| Formula | Space group | Method | Resistivity ρ at 300 K [micro-ohm cm] |
|---|---|---|---|
| monoclinic Fe14ZnGe | C2 | ML-r²SCAN | 26 |
| MnCoGe | P3m1 | ML-GGA-PBEsol | 50 |
| orthorhombic CaFe | Cmcm | ML-r²SCAN | 41 |
| cubic TaVCo2 | Fm-3m | ML-PBEsol + SOC | 49 |
| BaGaCoPd4 | Pmm2 | ML-GGA-PBEsol | 29 |
| NiMn2 | I4/mmm | ML-GGA-PBEsol | 22 |
| Cs4K2Mo18N27 | P-62m | ML-r²SCAN | 98 |
| orthorhombic Er3Bi2F2 | Cmmm | ML-r²SCAN | 62 |
| Ca2La4Ir3 | F-43m | ML-r²SCAN | 131 |
| orthorhombic Sc2AgTe | Cmcm | ML-r²SCAN | 58 |
| Ac2Cu5RuW6 | P6/mmm | ML-r²SCAN | 50 |
| tetragonal LiCoGe | P4/nmm | ML-r²SCAN | 22 |
| Ta6Cu6Ag2Pd3 | Cmc21 | ML-r²SCAN | 43 |
| YZr3Ir2 | Fmm2 | ML-r²SCAN | 111 |
| hexagonal KPt2 | P63/mmc | ML-r²SCAN | 20 |
| rhombohedral La3Fe7B2 | R-3m | ML-r²SCAN | 109 |
| GaCu2 | Fd-3m | ML-r²SCAN | 8 |
| Ga3Ge | Fm-3m | ML-r²SCAN | 11 |
| hexagonal Nb4AlC3 | P63/mmc | ML-r²SCAN | 40 |
| tetragonal Np3Si2 | P4/mbm | ML-r²SCAN | 99 |
| hexagonal CaPt3Al2 | P6/mmm | ML-PBEsol + SOC | 12 |
| As4Pt3 | Immm | ML-GGA-PBEsol | 19 |
| Mn3Ag2Ge2Te3S6 | C2/m | ML-r²SCAN | 119 |
| rhombohedral Zr3Mg7N2 | R-3m | ML-r²SCAN | 21 |
| rhombohedral Pd4Sb3Te5 | R3 | ML-r²SCAN | 42 |
| La4TaN5 | I-4m2 | ML-r²SCAN | 60 |
| hexagonal La5CoPb3 | P63/mcm | ML-r²SCAN | 208 |
| MnPtSi | F-43m | ML-GGA-PBEsol | 22 |
| HfTcSb | F-43m | ML-r²SCAN | 62 |
| trigonal LuScNbAlNi3 | P3m1 | ML-GGA-PBEsol | 67 |
| tetragonal YS2 | P4/nmm | ML-PBEsol + SOC | 20 |
| Hf4O3N | Pm-3m | ML-r²SCAN | 36 |